Machine-learning estimates, not calculations

polar orthorhombic HfO2 [Pca21], 1NN complex of La at a site normally held by Hf with the O interstitial by surrogate HSE06 (remark: shallow levels aren't counted) => thermodynamic +1/-1 level above the valence band 1.2 eV
MgO [Fm-3m], extra F atom between lattice sites in the first coordination shell of one N atom in place of a host O atom by ML-estimated HSE06 => binding energy (positive if they attract) (N_O(+1) + F_i(+1) → N_O–F_i(+2)) 2.51 eV
w-AlN, nearest-neighbor pair of a Li_i interstitial and Hf in place of one Al atom by ML-predicted HSE06 => binding energy (positive if they attract) (between neutral defects) 1.49 eV
wurtzite GaN, Cl_i-Ni_i pair by ML-HSE06 => complex binding energy for total charge +1 0.61 eV
BeO, interstitial Ru atoms, q = +4, wurtzite by surrogate HSE06 => rate-limiting migration barrier 2.86 eV
zinc-blende InP [F-43m], interstitial C next to interstitial Ni by estimated HSE06 => pair binding energy for a Fermi level at the conduction band's bottom 0.77 eV
hafnon, HfSiO4, complex of In in place of one Hf atom and interstitial Cu by ML-estimated HSE06 (remark: shallow levels aren't counted) => 0/-2 level, VBM-referenced 6.1 eV
hexagonal GeO2, Te on O's site next to interstitial O by ML-estimated HSE06 => complex binding energy for total charge +2 3.02 eV
c-BAs, single Se atom replacing As and Fe occupying one B site side by side by ML-estimated HSE06 (remark: shallow levels aren't counted) => +2/0 thermodynamic level (from VBM) 0.08 eV
InGaZnO4 [P2/m], nearest-neighbor pair of silicon on the oxygen site and a Re_In substitution, an ordered alloy by surrogate HSE06 (remark: shallow levels aren't counted) => thermodynamic charge transition level (0/-1) from the valence band 2.89 eV
cubic Y2O3, defect pair of vanadium at an interstitial site and the O self-interstitial by ML-DFT-HSE06 => association energy ((O_{i}–vanadium_{i})[0] formed from O_{i}[2-] + vanadium_{i}[2+], positive means attraction) 1.49 eV
β-Ga2O3, nearest-neighbour pair of the Sr_Ga substitutional defect and the Co_i defect by estimated HSE06 (remark: shallow levels aren't counted) => transition level for +1/0 relative to the VBM 2.92 eV
zinc-blende AlAs, C at a site normally held by As as a nearest neighbour of F at an interstitial site by ML-predicted HSE06 (remark: shallow levels aren't counted) => transition level for 0/-2 relative to the VBM 1.22 eV
tetragonal SrTiO3 [I4/mcm], Mn in place of one Sr atom paired with Ta at a Ti site by surrogate HSE06 => binding energy of the complex formed via Mn_Sr(-1) + Ta_Ti(+1) → Mn_Sr–Ta_Ti(0) 0.08 eV
diamond (C), one As atom in place of a host C atom immediately neighbouring a single Ga atom replacing C by ML-estimated HSE06 => complex binding energy for total charge +2 0.09 eV
monoclinic ZrO2, B_Zr-Li_i complex by surrogate HSE06 => pair binding energy (B_Zr(-1) + Li_i(0) → B_Zr–Li_i(-1)) 1.65 eV
TiO2 [I41/amd], Se on the O site paired with a O vacancy with charge +2, anatase by ML-r2SCAN => migration energy 2.17 eV
α-Al2O3, Sc on the Al sublattice in the first coordination shell of O at an interstitial site by estimated HSE06 => pair binding energy for a Fermi level at mid-gap 0.6 eV
SiGe, ordered as zinc blende (the real alloy is random), Au-on-Si substitution adjacent to Bi occupying one Si site by estimated HSE06 => binding energy (positive if they attract) (between neutral defects) 1.05 eV
α-quartz SiO2, tin on the silicon site next to a V_Si vacancy by ML-HSE06 => binding energy with the Fermi level at the valence band's top 2.55 eV
fluorite CeO2, nearest-neighbour pair of Cd on the Ce sublattice and the Sc_Ce substitutional defect by ML-HSE06 (remark: shallow levels aren't counted) => (-1/-3) level measured from the valence band maximum 1.27 eV
rhombohedral LiTaO3, interstitial Co carrying total charge 0 by ML-predicted HSE06 => rate-limiting migration barrier 0.96 eV
SiC [P63mc], Mn substituting Si and migrating via a Si vacancy carrying total charge -2, 4H by ML-estimated r2SCAN => long-range migration barrier 3.36 eV
CuAu-I ordered InGaAs2 [P-4m2], Mn_In-O_i complex, an ordered alloy by ML-predicted HSE06 => complex binding energy for total charge -1 0.23 eV
SnO2 [P42/mnm], interstitial Br atoms in charge state -1, rutile by surrogate r2SCAN => activation energy for migration 0.42 eV
zincite (ZnO), nearest-neighbor pair of a V_Zn vacancy and cadmium in place of one zinc atom by ML-estimated HSE06 => energy released by the reaction Cd_Zn(0) + v_Zn(0) → Cd_Zn–v_Zn(0) 0.45 eV
fluorite CaF2, Ag on Ca's site next to Cu on Ca's site by ML-predicted HSE06 (remark: shallow levels aren't counted) => 0/-1 level, VBM-referenced 2.47 eV
2H-WSe2, complex of a single Ti atom replacing W and the Sn_W substitutional defect at nearest-neighbour separation by estimated HSE06 => binding energy (positive if they attract) (Sn_W(-1) + Ti_W(-1) → Sn_W–Ti_W(-2)) -0.18 eV
rhombohedral LaAlO3, nearest-neighbour pair of the Cl interstitial and Zr occupying one Al site by estimated HSE06 => stabilization energy of the pair in Zr_Al(+1) + Cl_i(0) → Zr_Al–Cl_i(+1) 0.34 eV
germanium, Ru(Ge) diffusing via V(Ge) carrying total charge +2 by surrogate r2SCAN => migration barrier 1.65 eV
bulk hexagonal BN, F_N substitution next to a B vacancy by ML-predicted HSE06 (remark: shallow levels aren't counted) => transition level above valence band (-1/-2) 4.63 eV
cubic GaAs, Mg_Ga substitutional defect directly beside one Ge atom in place of a host Ga atom by ML-HSE06 => binding energy evaluated at the valence band's top 0.29 eV